# Learned estimates of DFT results for possibly hypothetical materials (not simulated directly)

crystal  symmetry  method  estimated electronic band gap [eV]
Y6Ir17  P-6m2  ML-DFT (r2SCAN)  0.0
InSb(AsF4)F2  P1, triclinic  ML-r2SCAN+U+rVV10  2.8
Co2RhAl  Fm-3m, cubic  ML-DFT (r2SCAN)  0.0
Ca3LaTe4  I4/mmm  ML-r2SCAN+rVV10  0.0